At the ML-r²SCAN level, Cs₄Na₂TmBiCl₁₂ (space group P3) shows an effective hole mass of 7 m₀.

According to ML-r2SCAN+U, Sr₂MnReO₆ (space group P2₁) has an E_f of -2.6 eV atom⁻¹.

At the ML-r²SCAN level, MgZr₇C₄Bi₂H₄ (space group R3̄m) shows a predicted band gap of 0.0 eV.

At the ML-r2SCAN with hybrid band edges level, amorphous Al0.8Zr0.2O1.6 on 3C-SiC (remark: a learned potential made the glass; this method failed a lab check) shows a conduction band offset E_c(Al₀.₈Zr₀.₂O₁.₆) − E_c(3C-SiC) of 2.5 eV.

At the ML-r²SCAN level, a (0001) slab of La₄GeAsTe₂ (space group R3̄m) shows a vacuum work function of 4.3 eV.

At the ML-r²SCAN level, Nb₃Al₂CuRh₃ (space group R32) shows a G of 71 GPa.

At the ML-r²SCAN level, Fe₁₂B₂SbP₇Rh₁₄ (space group Cmmm) shows a predicted band gap of 0.0 eV.

According to ML-r2SCAN+rVV10, a Rh(111) coating on rock salt-structured HfC(110) (remark: this method failed a lab check) has an ideal work of separation (W_sep) of 5.1 J m⁻².

According to ML-r2SCAN+D4, Al₅Ga₂Te₁₀ (space group C2/c) has a G of 12 GPa.

According to ML-r2SCAN+rVV10, glassy B₁₆.₉Si₁₅.₁Zn₂.₉P₁.₈O₆₃.₂ (remark: a learned potential made the glass) has a tensile modulus of 41 GPa.

At the ML-r2SCAN+rVV10 with HSE06 band edges level, S on Se's site in In6Se7 (space group P21/m) (remark: further charges may be stable) shows a (0/-1) defect level above the top of the valence band of 0.6 eV.

According to ML-r²SCAN, a (100) slab of rippite (KNbSi₂O₇) has an ionisation energy of 5.8 eV.

According to ML-HSE06 + SOC, GaSb/In0.6875Al0.3125As0.75Sb0.25 on InP(001) (remark: this method failed a lab check) has a conduction band offset E_c(In₀.₆₈₇₅Al₀.₃₁₂₅As₀.₇₅Sb₀.₂₅) − E_c(GaSb) of -0.6 eV.

At the ML-r2SCAN+U level, Fr₄NiFe₃(PO₄)₄ (space group Pm) (remark: without LO-TO splitting) shows a highest optical phonon frequency at Γ of 1138 cm-1.

At the ML-r²SCAN level, Ta₂Ru₃Ge₅ (space group Ibam) shows a predicted band gap of 0.0 eV.

According to ML-r2SCAN+rVV10 with HSE06 band edges, TaTe₄(100) deposited on TeO₃(112̄0) (remark: this method failed a lab check) has a Schottky barrier height for electrons of -0.2 eV.